Learned estimates of DFT results for materials that may not exist:

| Formula | Space group | Method | Imaginary part of the interband dielectric function at 2 eV |
|---|---|---|---|
| Mg6InAs2 | #2 | ML-r2SCAN | 22.5 |
| CaCu3In2 | #63 | ML-r2SCAN | 18.4 |
| ordered Ba2Al3.5Ga3.5Ni | #11 | ML-r2SCAN | 22.4 |
| Y15SbTe12Au8 | P63/mmc | ML-r2SCAN | 6.27 |
| Ta7Nb6SbMo5Ir | #200 | ML-r2SCAN | 31.1 |
| In5Te | Cmmm | ML-r2SCAN | 26.4 |
| Zn4In3Ni10Pd5Rh8 | #123 | ML-r2SCAN | 21.1 |
| TiP2 | #227 | ML-r2SCAN | 25.2 |
| ZrTi2Ge | #123 | ML-r2SCAN | 20.3 |
| Sr2LaZn | #99 | ML-r2SCAN | 11.3 |
| InCu2 | #74 | ML-r2SCAN | 21.3 |
| Zr3Zn2 | #139 | ML-r2SCAN | 22.7 |
| MgPd2As | #62 | ML-r2SCAN | 16.7 |
| Sr2IrSb8 | P4/mmm | ML-r2SCAN | 24.2 |
| Dy2Pd3Si | #166 | ML-r2SCAN | 17.2 |
| Sc3Sn3BiSe8 | #166 | ML-r2SCAN+rVV10 | 9.3 |